Properties predicted by machine learning for materials that may not exist (not calculations):

ML-r2SCAN with HSE06 band edges predicts that a Ti2Pd3 contact to AlN(0001) (remark: this method failed a lab check) has a barrier height ΦBn of 2.9 eV. ML-r²SCAN gives the (310) surface of Ag2TiO3 in Pnma an ionization energy of 5.7 eV. an ML model of a learned potential gives Ga33Ge28Sb13S26 glass (at.%) a mass density (ρ) of 4.5 g/cm³. ML-r2SCAN and r2SCAN+rVV10 gives Sr(H2PO4)2·H2O in P-1 a high-frequency dielectric constant ε∞ of 2.4. ML-GGA-PBEsol predicts that the (301) facet of tetragonal PtNi8 in I4/mmm, no. 139 has a WF of 5.2 eV. ML-r²SCAN predicts that the (100) facet of orthorhombic Fe2AlGe3 in Pnma, no. 62 has a surface energy γ of 1.3 J/m2. ML-r2SCAN+rVV10 predicts that P-3m1 Ta2C(10-10) on R-3m SrSn2As2(0001) (remark: this method failed a lab check) has a work of separation per unit area of 2.4 J/m2. ML-r2SCAN+rVV10 with HSE06 band edges gives I4/mmm VNi3(101) on Ia-3 Y2O3(110) (remark: this method failed a lab check) a barrier height ΦBn of 1.3 eV.